Machine-learning estimates, not calculations

cubic NdZn (110) grown on cubic ZnS (110)
functional: surrogate r2SCAN+rVV10
remark: this method failed a lab check: work of separation
work of interfacial separation: 1.89 J/m^2

Pm-3m NdHg(111) on Pm-3m AuZn(110)
functional: surrogate r2SCAN+rVV10
work of interfacial separation: 1.98 J/m^2

hexagonal NbN (10-10) grown on cubic BaO (100)
functional: surrogate r2SCAN+rVV10
remark: this method failed a lab check: work of separation
work of interfacial separation: 0.76 J/m^2

hexagonal WSe2 (0001) grown on rhombohedral Bi2Te3 (0001)
functional: surrogate r2SCAN+rVV10
work of interfacial separation: 0.27 J/m^2